compound	symmetry	system	theory	remark	result
La2Pt3Sn5	No. 72	(011) slab	ML-r2SCAN meta-GGA	-	work function 3.93 eV
Au9Ag17Ga	No. 160	-	ML-r2SCAN meta-GGA	-	formation energy -0.03 eV/atom
Mo	Im-3m	dilute Y solute	ML-r2SCAN meta-GGA	-	heat of solution from its element 1.68 eV
Sc6IrAg5	No. 65	-	ML-r2SCAN meta-GGA	-	bulk modulus 98 GPa
SrCuAu2	No. 119	-	ML-r2SCAN meta-GGA	-	estimated band gap 0.00 eV
Pt(111)/Zr-terminated aluminium diboride-type ZrB2(0001)	-	-	ML-r2SCAN+rVV10	this method failed a lab check	work of separation 5.99 J/m²
glassy Ge20Se56Y24	-	-	ML-r2SCAN+rVV10	a learned potential made the glass	Young's modulus 38.0 GPa
CaOs2O6	No. 162	-	ML-r2SCAN meta-GGA	-	static dielectric constant 16.5
FrRbSeO3	P-3m1	(0001) surface, from the bulk band edges	ML-HSE06 hybrid DFT	-	ionization energy 4.91 eV
Mn2Al2FePt2Rh	No. 99	-	ML-r2SCAN meta-GGA	-	plasma energy in r2SCAN 4.21 eV
Ba4VZn2P2N9	No. 44	(001) slab, from the bulk band edges	ML-HSE06 hybrid DFT	-	ionization energy 2.22 eV
Sc4Ga3Pd4Pt	No. 26	-	ML-r2SCAN meta-GGA	-	estimated band gap 0.00 eV
Na3Sb(10-10) (P63/mmc)/CdS(11-20) (P63mc) junction	-	-	ML-r2SCAN+rVV10	this method failed a lab check	work of separation 0.61 J/m²
K2CeNpN4	P1	(001) surface	ML-r2SCAN meta-GGA	-	ionization energy 1.34 eV
Na3Zn2AgBr8	No. 2	-	ML-HSE06 hybrid DFT	-	estimated band gap 4.00 eV
Sr2MnAg2	No. 15	-	ML-r2SCAN meta-GGA	-	bulk modulus 35.6 GPa